A fitted model's guesses for possibly hypothetical materials:

| compound | symmetry | case | method | remark | result |
|---|---|---|---|---|---|
| In2Zn3F8 | C2/m, No. 12 | - | ML-r²SCAN+rVV10 | - | largest phonon band gap 1 1/cm |
| Ca6B7PdWAu8 | Cmcm, No. 63 | - | ML-r²SCAN | - | bulk/shear modulus ratio 2.33 |
| GdFe6O11N | Fmm2, No. 42 | - | ML-r²SCAN | - | visible light transmittance of a 10 nm film 74.3 % |
| Sn2AlCa | Cmcm, No. 63 | - | ML-r²SCAN | - | stiffness matrix element C44 17.7 GPa |
| junction between In0.9375Ga0.0625As0.875Sb0.125 and Al0.375Ga0.625Sb on ZnTe(001) | - | - | ML-HSE06+SOC | - | predicted energy gap of Al0.375Ga0.625Sb 1.06 eV |
| Ga10La22Sb4C | Pmmn, No. 59 | - | ML-r²SCAN | - | density of states at the Fermi level 0.64 per eV per atom |
| AlGaSr2Se5 | Cmc21, No. 36 | rhodium substitutional on gallium (RhGa), at the allowed chemical potentials that minimize its formation energy | ML-r²SCAN+rVV10 with HSE06 band edges | further charges may be stable | E_form at the VBM (q = +2) 0.31 eV |
| RbKZnCl6 | Cm | at 300 K | ML-r²SCAN | - | wave-like tunneling share of κ_L in percent 37.6 |
| SiAs2Se5 | P21/c, No. 14 | at T = 300 K | ML-r²SCAN+rVV10 | - | phonon thermal conductivity for a grain size of 100 nm 0.73 W/m·K |
| C14H13NO5 | P-1 | - | ML-r²SCAN+rVV10 | - | energy of cohesion 5.06 eV per atom |
| PdFeAl2ScSr | I-42m, No. 121 | - | ML-r²SCAN | - | imaginary part of the dielectric constant at a wavelength of 633 nm 16.3 |
| YNa2RbCl6 | P-1, No. 2 | - | ML-r²SCAN+SOC | - | r2SCAN+SOC band gap 5.72 eV |
| BiSBr | P3m1, No. 156 | - | ML-r²SCAN+rVV10 shifted to the HSE06 gap | - | n (E ∥ c, λ = 589 nm) 2.80 |
| Cu3PtSr2 | Pmm2, No. 25 | - | ML-r²SCAN | - | width of the energy range where the principal components of Re ε differ in sign 0.000 eV |
| Ga2Sr2Te5 | P-3m1, No. 164 | at T = 300 K | ML-r²SCAN+rVV10 | - | heat-capacity-weighted mean anharmonic linewidth relative to frequency (%) 1.68 |
| WRuBa2O6 | I41/amd, No. 141 | - | ML-r²SCAN | - | saturation magnetisation μ_0M_s 0.008 T |